## Zn3Nb gate on a-ZrO2
ML-r2SCAN results
remark: a learned potential made the glass; this method failed a lab check
effective workfunction Φ_eff: 3.93 eV

## NbMoCo6 (space group Pmm2)
ML-r2SCAN results
Drude plasma frequency: 2.54 eV

## a-Y2O3 deposited on Ge7Sn
ML-r2SCAN with hybrid band edges results
remark: a learned potential made the glass; this method failed a lab check
conduction band offset (Y2O3 relative to Ge7Sn): 2.83 eV

## Ga2AsP(001)–ScRe2 interface
ML-r2SCAN results
interfacial energy γ: 0.18 J/m^2